Estimates, from a fitted model

# ML-estimated hardness [HV]; ML-estimated Debye θ [kelvins]; ML-estimated highest zone-center phonon frequency [cm⁻¹]; ML-estimated formation enthalpy [eV/atom]; ML-estimated linear thermal expansion coefficient [10⁻⁶/K]
Nb3N5 is 1900, 614, 810, -0.96, 6.8
Ti₀.₂Al₀.₈N is 2026, 846, 800, -1.64, 4.8
LiCa2PO4 (I-42d) is 582, 526, 940, -3.03, 14
Mn₁₂Sr₁₁Ge₁₆ is 392, 279, 250, -0.47, 16
orthorhombic KCuHfTe₃ (Cmcm, no. 63) is 154, 158, 190, -0.88, 21
CeGe5CuSn4.8Pb1.2 is 238, 218, 220, -0.20, 16
Er₂FeSi₂Rh₄ is 802, 325, 370, -0.93, 11
Ta2SnB is 820, 317, 610, -0.44, 7.4
Cu₀.₉Ga₀.₁ is 416, 335, 240, -0.06, 16
Ni₁.₂₆Co₀.₇₄B is 1197, 547, 610, -0.29, 12
Ti₄AlSi₃ is 1272, 637, 480, -0.76, 10
Hf₂Be₂SnC₂ is 818, 445, 800, -0.62, 7.8
Hf₀.₂Nb₀.₈B₂ is 2456, 800, 830, -0.79, 6.9
NaSn₁₀ is 111, 169, 160, -0.11, 22
tetragonal Pd₃Si (I4/mcm, no. 140) is 481, 318, 340, -0.62, 13
Al8Au5 is 621, 293, 300, -0.40, 13